Estimates from a network trained on simulations for real and hypothetical materials (not first-principles results).

ML-r2SCAN+rVV10 predicts that a-Mo-H (24 at.% H, balance Mo, 1.990 g/cc) (remark: a learned potential made the glass) has a formation energy of 0.3 eV/atom.

ML-r2SCAN+rVV10 predicts that amorphous titanium aluminum silicon oxide (Ti0.38Al0.35Si0.27O1.825) (remark: a learned potential made the glass) has a formation energy of -3.1 eV/atom.

ML-r2SCAN+rVV10 predicts that amorphous tantalum silicon niobium oxide (Ta0.6Si0.31Nb0.09O2.345) (remark: a learned potential made the glass) has a formation energy of -3.0 eV/atom.

ML-r2SCAN predicts that a-Zr-Mo-N-Ti (28 at.% Mo, 12 at.% N and 9 at.% Ti, balance Zr) (remark: a learned potential made the glass) has a formation energy of -0.3 eV/atom.

ML-r2SCAN+rVV10 gives amorphous silicon zirconium strontium oxide (Si0.41Zr0.32Sr0.27O1.73) (remark: a learned potential made the glass) a formation energy of -3.3 eV/atom.

ML-r2SCAN+rVV10 gives a-Si-Al-Mg-O (cation ratio Si:Al:Mg = 80:12:8) (remark: a learned potential made the glass) a formation energy of -3.0 eV/atom.

ML-r2SCAN+rVV10 predicts that amorphous indium hafnium zinc oxide (In0.43Hf0.31Zn0.26O1.525) (remark: a learned potential made the glass) has a formation energy of -2.4 eV/atom.

ML-r2SCAN+rVV10 predicts that a-AlSiON (25.9 at.% Al, 17.3 at.% Si, 23.9 at.% O and 33 at.% N) (remark: a learned potential made the glass) has a formation energy of -2.0 eV/atom.

ML-r2SCAN predicts that Co-Mo-B metallic glass (13 at.% Mo and 9 at.% B, balance Co) (remark: a learned potential made the glass) has a formation energy of 0.1 eV/atom.

ML-r2SCAN+rVV10 gives amorphous lanthanum hafnium lutetium oxide (La0.56Hf0.34Lu0.1O1.67) (remark: a learned potential made the glass) a formation energy of -3.8 eV/atom.

ML-r2SCAN+rVV10 gives a-Ge-S-Te (35 at.% S and 13 at.% Te, balance Ge) (remark: a learned potential made the glass) a formation energy of -0.1 eV/atom.

ML-r2SCAN+rVV10 predicts that amorphous S94Pb6 oxide (remark: a learned potential made the glass) has a formation energy of -1.6 eV/atom.

ML-r2SCAN+rVV10 predicts that amorphous strontium zirconium oxide (Sr0.69Zr0.31O1.31) (remark: a learned potential made the glass) has a formation energy of -3.3 eV/atom.

ML-r2SCAN+rVV10 gives amorphous As58Ge19S23 (remark: a learned potential made the glass) a formation energy of 0.0 eV/atom.

ML-r2SCAN+rVV10 predicts that amorphous Ge31As36Se33 (remark: a learned potential made the glass) has a formation energy of 0.0 eV/atom.

ML-r2SCAN+rVV10 predicts that amorphous silicon zirconium aluminum strontium oxide (Si0.68Zr0.17Al0.08Sr0.07O1.89) (remark: a learned potential made the glass) has a formation energy of -3.1 eV/atom.

ML-r2SCAN+rVV10 gives amorphous Si63Zr37 oxide (remark: a learned potential made the glass) a formation energy of -3.2 eV/atom.

ML-r2SCAN+rVV10 gives amorphous Sn59Zn30Ga11 oxide (remark: a learned potential made the glass) a formation energy of -1.7 eV/atom.

ML-r2SCAN predicts that Ni-Si-Al metallic glass (22 at.% Si and 8 at.% Al, balance Ni) (remark: a learned potential made the glass) has a formation energy of -0.4 eV/atom.

ML-r2SCAN+rVV10 predicts that amorphous indium zinc hafnium tin oxide (In0.5Zn0.36Hf0.1Sn0.04O1.39) (remark: a learned potential made the glass) has a formation energy of -1.9 eV/atom.

ML-r2SCAN+rVV10 predicts that amorphous zinc zirconium tantalum oxide (Zn0.36Zr0.33Ta0.31O1.795) (remark: a learned potential made the glass) has a formation energy of -2.9 eV/atom.

ML-r2SCAN+rVV10 predicts that a-Ge-Se-Te-Si (29 at.% Se, 24 at.% Te and 9 at.% Si, balance Ge) (remark: a learned potential made the glass) has a formation energy of -0.1 eV/atom.

ML-r2SCAN+rVV10 gives amorphous tin aluminum gallium zinc oxide (Sn0.65Al0.27Ga0.05Zn0.03O1.81) (remark: a learned potential made the glass) a formation energy of -2.1 eV/atom.

ML-r2SCAN+rVV10 predicts that a-BLaCaON (34.4 at.% B, 6.1 at.% La, 3 at.% Ca, 41.8 at.% O and 14.7 at.% N) (remark: a learned potential made the glass) has a formation energy of -2.3 eV/atom.